Na2ZnCdCo4SiS9 (space group No. 121), N_S defect
functional: ML-HSE
remark: further charges may be stable
(0/1-) defect level above the top of the valence band: 0.86 eV

BaAg2SiSe2S2 (space group No. 42)
functional: ML-r²SCAN+rVV10
remark: without LO-TO splitting
highest Γ-point phonon frequency: 491 cm⁻¹

Mo2B/O-terminated diamond (001)
functional: ML-r²SCAN
specific interfacial energy: -1.21 J/m2

Cr5Ga2Ge (space group I4/m)
functional: ML-r²SCAN
shear modulus μ: 70 GPa

C11H11NO4 (space group P21), (001) surface, from the bulk band edges
functional: ML-HSE
valence band maximum below the vacuum level: 6.23 eV

amorphous Sn49Zn29In22 oxide
functional: ML-r²SCAN+rVV10
remark: a learned potential made the glass
density (d): 6.48 g cm⁻³

Nd2CuGa3 (space group No. 156)
functional: ML-r²SCAN
E_form: -0.64 eV per atom

CsAgTe4 (space group No. 19)
functional: ML-r²SCAN
ion-clamped dielectric constant (r²SCAN): 10.7

SbON (space group P-1), (20-1) surface, from the bulk band edges
functional: ML-r²SCAN
valence band maximum below the vacuum level: 5.43 eV

Ca2(O2)H2 (space group C2/m)
functional: ML-r²SCAN
average lattice thermal conductivity κL at 300 K without isotope scattering (Boltzmann transport equation, r2SCAN): 9.3 W/mK

amorphous SiO2/HfO2 interface modified by an oxide layer of 75 at.% Li and 25 at.% V on a cation basis
functional: ML-r²SCAN
remark: a learned potential made the glass; this method failed a lab check; the HfO2 is largely crystalline
Vt shift: -0.825 V

Cr3Ge/6H-SiC (0001)
functional: ML-r²SCAN with HSE06 band edges
remark: this method failed a lab check
electron injection barrier: 0.88 eV

Gd6GeMoO13 (space group No. 1)
functional: ML-r²SCAN
predicted band gap Eg: 1.18 eV

GaTaO4 (space group No. 30), Zn_Ga defect
functional: an ML model of the study of a defect (r²SCAN, against HSE06's band edges)
remark: further charges may be stable
formation energy of the defect with the Fermi level at mid-gap, under growth conditions that favour it: 0.47 eV

Ta2Ti3Al3 (space group No. 115), (1 1 3) facet
functional: ML-r²SCAN
E_vac − EF: 4.14 eV

CdB4S3 (space group No. 146)
functional: ML-r²SCAN
average lattice thermal conductivity κL at 300 K without isotope scattering (Boltzmann transport equation, r2SCAN): 6.3 W/mK

Al3VO6 (space group C2/c), (010) surface
functional: ML-r²SCAN+U
valence band maximum below the vacuum level: 5.26 eV

Sn5O(AsO4)6 (space group No. 148), at 300 K
functional: ML-r²SCAN
isotopically pure κph: 2.09 W/mK

hexagonal MoSe2 (0001) contacted by TiSi2 (010) (Cmcm)
functional: ML-r²SCAN+rVV10 with HSE06 band edges
remark: this method failed a lab check
electron injection barrier: 0.43 eV

amorphous Ga2Si2O7 deposited on GaAs
functional: ML-r²SCAN with hybrid band edges
remark: a learned potential made the glass; this method failed a lab check
CBO (Ga2Si2O7 − GaAs): 1.51 eV

Rb2MnTl14Hg7O48 (space group No. 51)
functional: ML-r²SCAN
shear modulus μ: 35.2 GPa

RuGa/Si (111)
functional: ML-r²SCAN with HSE06 band edges
remark: this method failed a lab check
electron injection barrier: 0.64 eV

Hf3CN2 (space group No. 164), (10-13) facet
functional: ML-r²SCAN
surface energy σ: 2.17 J/m2

GdRuC2 (space group Amm2), Ru and Gd on each other's sites, charge: 0
functional: ML-r²SCAN
antisite pair formation energy (nearby sites): 4.95 eV